Rough figures, taken from calculations and perturbed at random

approximate HSE06 gives P at the Si position next to B at the C position (P<sub>Si</sub>–B<sub>C</sub>) in zinc blende SiC a binding energy E<sub>b</sub> (neutral defects, positive means attraction) of 2.45 eV. approximate HSE06 predicts that Si on Hf's site next to Sr on Hf's site in HfO2 in Pca21 (remark: some electrons of Si_Hf–Sr_Hf(-4) may be the host's own) has a binding energy E<sub>b</sub> (Fermi level at the conduction band minimum, positive means attraction) of -0.15 eV. approximate HSE06 predicts that Cu diffusing interstitially in corundum Al<sub>2</sub>O<sub>3</sub> (q=+1) has a (0 0 1) in-plane migration barrier of 2.16 eV. approximate HSE06 predicts that a Li interstitial defect next to substitutional Zn (Li<sub>i</sub>–Zn<sub>Si</sub>) in Si has a binding energy E<sub>b</sub> ((Zn<sub>Si</sub>–Li<sub>i</sub>)<sup>×</sup> from Zn<sub>Si</sub>′ + Li<sub>i</sub><sup>•</sup>, positive means attraction) of 0.49 eV.